Predictions of a model fitted to DFT for known or invented materials (not simulated directly).

formula, space group, theory, unscreened plasma energy of free electrons [eV]
Ga2Ni3Bi2P2Rh3, Pm, ML-r²SCAN, 3.66
Ca2Zn, C2/m, ML-r²SCAN, 3.71